ML-r2SCAN+rVV10 and r2SCAN predicts that monoclinic Li₂Mg₂US₆ [C2/m] has an average LO phonon energy of 40.5 meV.

ML-r²SCAN predicts that orthorhombic Mg₂GeS₄ [Pnma] has an average LO phonon energy of 45.2 meV.

ML-r²SCAN predicts that orthorhombic MgZnMoO₅ [Ama2] has an average LO phonon energy of 61.8 meV.

ML-r²SCAN gives monoclinic YPO₃ [P2₁/c] an average LO phonon energy of 60.9 meV.

ML-r²SCAN predicts that cubic Ba₂PdHfO₆ [Fm3̄m] has an average LO phonon energy of 62.7 meV.

ML-r2SCAN+rVV10 and r2SCAN predicts that orthorhombic HfThSb₂P₂Se₁₄ [Fddd] has an average LO phonon energy of 19.0 meV.

ML-r²SCAN gives triclinic ZnPd₃O₇ [P1̄] an average LO phonon energy of 54.7 meV.

ML-r2SCAN+rVV10 and r2SCAN gives tetragonal LiHg₂GaS₄ [I4̄2m] an average LO phonon energy of 25.9 meV.